Surrogate-model predictions for possibly hypothetical materials (not first-principles results).

compound; functional; remark; mean cation coordination number
amorphous Si76La24 oxide; ML-r2SCAN+rVV10; a learned potential made the glass; 4.7